All values below are estimates from a machine-learned model of what the named method would give, not calculations or measurements. Some random noise has been added.

Applied to the Zn-on-Ga substitution as a nearest neighbour of one Te atom in place of a host O atom in Ga2O3 (C2/m) (remark: all defects neutral), surrogate HSE06 gives the pair binding energy as 1.7 eV.
For La at a site normally held by Si with a single Zr atom replacing Si as its nearest neighbour in SiGe, ordered as zinc blende (the real alloy is random), surrogate HSE06 gives the binding energy (drop in energy from two distant neutral defects to one neutral pair) as about 1.6 eV.
For a single Co interstitial at the Si(001) face beneath a layer of YZn (remark: an idealized interface), we find the surrogate r2SCAN interface segregation energy to be -1.8 eV.
The surrogate r2SCAN number for the dopant segregation energy (best interface site relative to the semiconductor interior, negative if the interface is preferred) of As at a site normally held by Ge at the interface of Ge(001) with an overlayer of amorphous La0.6Al0.4O1.5 (remark: an idealized interface; a learned potential made the glass) is -0.44 eV.
With surrogate HSE06, the binding energy (energy released when two neutral defects form a neutral pair) for a complex of an extra C atom between lattice sites and substitutional S on the O site at nearest-neighbour separation in wurtzite BeO is 0.4 eV.
In the case of the Cr(110)/N-ended tungsten carbide-type TaN(0001) interface with 2.0 atoms of B per square nanometre (remark: this method has passed no lab check, and failed one on pairs that react), the relaxed adhesion energy (work per area to split the interface, minimized over which surface keeps the impurity) from surrogate r2SCAN+rVV10 is 5.1 J/m².
For a system consisting of Sb(0001) bonded to LaOBr(001) (matlockite structure) with 5.8e14 Mn atoms per square centimetre in between (remark: not checked against measurements), the surrogate r2SCAN work of separation (relaxed, with the impurity staying on whichever surface gives the lower energy) is 0.0 J/m2.
The pair stabilization energy (energy saved by combining two neutral defects into a neutral complex) obtained with surrogate HSE06 for the first-neighbour pair formed by the S_i defect and substitutional Cd on the Zr site in monoclinic ZrO2 is 2.6 eV.
The predicted total cluster binding energy for the vacancy-dopant cluster S2MgV in Si (remark: all defects neutral), using surrogate HSE06, is about 7.5 eV.
For the Bi(0001)/MnP-type NiSi(011) boundary decorated with S at 8.3 atoms per nm² (remark: not checked against measurements), the work of separation (relaxed separated slabs minus the joined interface, per unit area, with the impurity on its preferred side) at the surrogate r2SCAN level of theory is about 0.2 J/m².
This section concerns Ta at an interstitial site next to H occupying one C site in 4H-SiC, whose neutral binding energy (referenced to the two isolated neutral defects, positive if pairing is favoured) in surrogate HSE06 is 5.2 eV.
In surrogate r2SCAN, the work of separation (relaxed separated slabs minus the joined interface, per unit area, with the impurity on its preferred side) associated with W(110)/TaN-ended TaN(10-11) (tungsten carbide structure) with Cl at 2.2 atoms per nm² between film and substrate (remark: not checked against measurements) is 1.35 J/m².
Within surrogate HSE06, the defect-pair binding energy (all species neutral, positive for attraction) for Ru substituting for Si and substitutional Zn on the Ge site in adjacent positions in the SiGe, ordered as zinc blende (the real alloy is random) lattice comes to 0.4 eV.
If surrogate r2SCAN+rVV10 is used for Rh(001)/HfO2(-111) (baddeleyite structure) with 0.92 ML of B between film and substrate (remark: this method failed a lab check: a work of adhesion's change between two substrates), the resulting impurity-modified work of separation is 1.2 J/m2.
At the surrogate r2SCAN level, the segregation energy (best interface site versus semiconductor bulk, negative values favour pile-up) for the Li interstitial at the interface of SiGe(001) with an overlayer of TiSb (remark: an idealized interface) is -0.8 eV.
